Machine-learning estimates, not calculations

{"formula": "cubic zinc monoselenide", "case": "magnesium–selenium defect pair (Mg_{Zn}–Se_{i})", "xc": "estimated HSE06", "binding energy (positive if they attract) (Mg_Zn(0) + Se_i(0) → Mg_Zn–Se_i(0)) [eV]": 0.27}
{"formula": "rutile tin(IV) oxide", "case": "Fe_{i} diffusion, +3 charge state", "xc": "estimated r2SCAN", "migration barrier [eV]": 0.55}
{"formula": "cubic diamond (carbon)", "case": "oxygen–copper defect pair (O_{C}–Cu_{i})", "xc": "ML-HSE06", "binding energy (positive if they attract) (Fermi level at mid-gap) [eV]": 2.59}
{"formula": "h-boron nitride", "case": "niobium–hydrogen defect pair (Nb_{B}–H_{i})", "xc": "ML-HSE06", "binding energy (positive if they attract) (Nb_B(+2) + H_i(+1) → Nb_B–H_i(+3)) [eV]": -0.79}